P3121 BaZnO2(01-12) on P63/mmc InGaO3(0001) was studied in ML-r2SCAN+rVV10 with HSE06 band edges, where its VBM of BaZnO2 relative to InGaO3 equals 1.0 eV.